Surrogate-model predictions

## 3C-SiC, pair made of a C antisite on the Si site and the Cl interstitial
ML-predicted hybrid DFT (HSE06) results
binding energy of the complex for C_Si^0 + Cl_i^+1 + e⁻ → (C_Si-Cl_i)^0 (energy released on pairing): 1.67 eV

## HfO2 in Pca21, Na on Hf's site next to Ta on Hf's site
ML-estimated hybrid DFT (HSE06) results
binding energy of the complex for Na_Hf^-3 + Ta_Hf^-5 → (Na_Hf-Ta_Hf)^-8 (energy released on pairing): -1.64 eV

## wurtzite AlN in P6_3mc, No. 186, pair made of an Al antisite on the N site and Mg replacing Al
ML-predicted hybrid DFT (HSE06) results
binding energy of the complex for Al_N^+1 + Mg_Al^-1 → (Al_N-Mg_Al)^0 (energy released on pairing): 0.95 eV

## wurtzite GaN in P63mc, Cl on N's site next to a vacancy of Ga
ML-estimated hybrid DFT (HSE06) results
binding energy of the complex for Fermi level in the middle of the gap (energy released on pairing): 3.85 eV

## ordered crystalline ZnGaInO4 in P2/m, No. 10, B interstitial migration, charge state -1
ML-estimated DFT (r2SCAN) results
migration barrier: 1.43 eV

## corundum Al2O3 in R-3c, No. 167, Sb interstitial migration, charge state +3
ML-DFT (r2SCAN) results
migration barrier: 3 eV

## HfSiO4 in I41/amd, La on Hf's site next to Mg on Hf's site
estimated hybrid DFT (HSE06) results
remark: shallow levels aren't counted
(-2/-3) level relative to the valence band maximum: 1.64 eV

## tetragonal TiSrO3, pair made of Ge replacing Sr and a missing Ti atom
estimated hybrid DFT (HSE06) results
binding energy of the complex for neutral defects (energy released on pairing): 2.48 eV

## quartz (SiO2) in P3_221, No. 154, pair made of the N interstitial and a native O interstitial
estimated hybrid DFT (HSE06) results
binding energy of the complex for N_i^+1 + O_i^0 → (N_i-O_i)^+1 (energy released on pairing): 2.35 eV

## alpha-quartz GeO2 in P3121, Ca on Ge's site next to Ti on Ge's site
ML-predicted hybrid DFT (HSE06) results
binding energy of the complex for Fermi level at the host's own trapped hole's level (energy released on pairing): 0.43 eV

## zinc blende GaAs, pair made of Cu replacing Ga and Lu replacing Ga
ML-estimated hybrid DFT (HSE06) results
binding energy of the complex for Fermi level in the middle of the gap (energy released on pairing): 0.06 eV

## c-Si, pair made of substitutional Ag and substitutional As
surrogate hybrid DFT (HSE06) results
binding energy of the complex for Ag_Si^-1 + As_Si^+1 → (Ag_Si-As_Si)^0 (energy released on pairing): 1.06 eV

## monoclinic Ga2O3, pair made of Cl replacing O and Te replacing O
ML-hybrid DFT (HSE06) results
remark: shallow levels aren't counted
(+5/+3) level relative to the valence band maximum: 0.62 eV

## hexagonal La2O3, pair made of Ta replacing La and Zr replacing La
surrogate hybrid DFT (HSE06) results
binding energy of the complex for Ta_La^+2 + Zr_La^+1 → (Ta_La-Zr_La)^+3 (energy released on pairing): 0.26 eV

## bixbyite Sc2O3 in Ia-3, No. 206, Pd interstitial migration, charge state 0
surrogate hybrid DFT (HSE06) results
migration barrier: 0.9 eV

## zinc blende CdTe in F-43m, No. 216, Hf interstitial migration, charge state +2
estimated DFT (r2SCAN) results
migration barrier: 1.12 eV

## bixbyite In2O3, pair made of Sc replacing In and Zn replacing In
ML-hybrid DFT (HSE06) results
binding energy of the complex for Sc_In^0 + Zn_In^+1 → (Sc_In-Zn_In)^+1 (energy released on pairing): 0.36 eV

## monoclinic ZrO2 in P21/c, Ga on Zr's site next to interstitial O
ML-predicted hybrid DFT (HSE06) results
binding energy of the complex for Fermi level at the host's own trapped hole's level (energy released on pairing): 0.72 eV

## β-Si3N4 in P6_3/m, No. 176, pair made of As replacing N and S replacing N
ML-hybrid DFT (HSE06) results
binding energy of the complex for Fermi level at the valence band maximum (energy released on pairing): -0.6 eV

## cubic Cu2O in Pn-3m, No. 224, pair made of Cl replacing O and Sc replacing Cu
ML-estimated hybrid DFT (HSE06) results
binding energy of the complex for Cl_O^+1 + Sc_Cu^+1 → (Cl_O-Sc_Cu)^+2 (energy released on pairing): -0.18 eV

## h-BN in P6_3/mmc, No. 194, pair made of Ag replacing B and the O interstitial
surrogate hybrid DFT (HSE06) results
remark: shallow levels aren't counted
(-1/-2) level relative to the valence band maximum: 3.43 eV

## 2H-MoS2, pair made of B replacing Mo and Ba replacing Mo
ML-predicted hybrid DFT (HSE06) results
remark: shallow levels aren't counted
(-1/-2) level relative to the valence band maximum: 0.78 eV

## rutile TiO2 in P4_2/mnm, No. 136, Cr interstitial migration, charge state +2
surrogate DFT (r2SCAN) results
migration barrier: 1.42 eV

## zinc blende GaSb in F-43m, No. 216, pair made of Cd replacing Ga and a missing Ga atom
surrogate hybrid DFT (HSE06) results
binding energy of the complex for neutral defects (energy released on pairing): 0.37 eV

## MgO in Fm-3m, Ar migration by the interstitial mechanism, rock-salt, charge -2
ML-DFT (r2SCAN) results
migration barrier: 1.36 eV

## zircon-type ZrSiO4, pair made of P replacing O and the Cl interstitial
ML-predicted hybrid DFT (HSE06) results
remark: shallow levels aren't counted
(0/-1) level's depth below the conduction band minimum: 2.05 eV